Surrogate-model predictions

With ML-estimated r²SCAN+rVV10, we obtain for I4$_1$/amd Sn(101) on Fm$\bar{3}$m ThO$_2$(111) (remark: this method failed a lab check: work of separation) an interfacial work of separation of 0.51 J m-2.
With ML-estimated r²SCAN+rVV10, we obtain for Sb(0001) on MgO(110) (rock salt structure) (remark: this method failed a lab check: a work of adhesion's change between two substrates) an interfacial work of separation of 0.54 J m-2.
Calculations on Pm$\bar{3}$m Na$_3$OCl(110) on Fm$\bar{3}$m KI(110) with ML-estimated r²SCAN+rVV10 yield an interfacial work of separation of 0.36 J m-2.
Calculations on a Ti(0001)/B-terminated VB$_2$(0001) stack with ML-estimated r²SCAN+rVV10 (remark: this method has passed no lab check, and failed one on pairs that react) yield an interfacial work of separation of 8.08 J m-2.